Ba4CaIr2O8 (P-1) / ML-r²SCAN / electronic permittivity 5.39
Ca2Ta3NbO12 (P-6) / ML-r²SCAN / electronic permittivity by r2SCAN 4.49